Estimated by a model fitted to DFT

Q: What does surrogate HSE06 give for the Mg-on-Hf substitution adjacent to a single Mn interstitial in monoclinic HfO2 (P21/c)?
A: The binding energy with the Fermi level at the host's own trapped hole's level is 0.57 eV.

Q: What does ML-predicted HSE06 give for interstitial Be next to interstitial N in α-GaN?
A: The binding energy (positive if they attract) (Be_i(+2) + N_i(0) → Be_i–N_i(+2)) is 1.01 eV.